Calculated results with some random noise added

According to approximate HSE06, an Al atom occupying a Hf lattice site paired with an Al atom occupying a Hf lattice site (Al(Hf)–Al(Hf)) in m-HfO2 (remark: the host may rearrange around Al_Hf–Al_Hf(+2); a lower state of Al_Hf–Al_Hf(+2) may be missing; the host may rearrange around Al_Hf(+1)) has a binding energy (positive if they attract) (Al_Hf(+1) + Al_Hf(+1) → Al_Hf–Al_Hf(+2)) of 2.25 eV.